Within ML-r²SCAN+U, Ba₂CoGe₂O₇ (P-42₁m, tetragonal) is found to have a hole density-of-states effective mass of 15 m_0.
Within ML-r²SCAN+rVV10, As₂InK₃ (C2/m, monoclinic) is found to have a volume per atom of 33 Å³/atom.
Within ML-DFT (r2SCAN), AsAu₅Ti (P4/mmm, tetragonal) is found to have a ρλ product along the least favorable axis of 22 ×10⁻¹⁶ Ω m².
Within ML-r²SCAN+rVV10, Co₂FeAl(110) (Fm-3m) deposited on Th(110) (Fm-3m) is found to have a minimum distance across the interface d_min of 2.7 angstrom.